Surrogate-model predictions

According to ML-estimated r2SCAN+rVV10, an AlInAs2 (112) [zincblende (110)]/SiS2 (010) stack has an ideal work of separation (W_sep) of 0.2 J m-2. According to ML-estimated r2SCAN+rVV10, R-3m Bi2Te2Se(0001) on P63/mmc SrCuAs(11-20) has an ideal work of separation (W_sep) of 0.61 J m-2.